Approximate values from a learned model for real and hypothetical materials

Calculations on KCaIrH6 (F-43m) with ML-hybrid DFT (HSE06) yield an estimated energy gap of 4.69 eV. Calculations on La on Sr's site in Sr3BiN (Pm-3m) (in the growth that favours it most) with ML-r2SCAN+rVV10 with HSE06 band edges (remark: further charges may be stable) yield a formation energy with the Fermi level at midgap of -0.39 eV. Calculations on a GaAs1−xPx (x = 0.5)/In0.25Al0.75As0.25P0.75 heterostructure grown on Si(001) with ML-HSE06 + spin-orbit coupling (remark: this method failed a lab check) yield a valence band offset E_v(first layer) − E_v(second layer) of 0.47 eV. With ML-r2SCAN+rVV10, we obtain for amorphous Al51Hf49 oxynitride with 48% N (remark: a learned potential made the glass) a material density of 7.02 g/cm3. Calculations on intermetallic Ti3Ni2Mg4 (P2/m, monoclinic) with ML-DFT (r2SCAN) yield a ħω_p of 2.69 eV. With ML-r2SCAN+D3, we obtain for amorphous Ge26S74 (remark: a learned potential made the glass) a ΔE_form of -0.19 eV atom⁻¹. Calculations on Ga migration by the interstitial mechanism in Th2Ga2Te4Se5 (I4/mcm) (charge: 2, path: the easiest) with ML-r2SCAN+rVV10 on a learned potential's paths yield an E_mig of 0.69 eV. Calculations on Sr15Ga5Co2Cu3O25 (P3m1, trigonal) with ML-DFT (r2SCAN) yield a static dielectric constant of 12.3.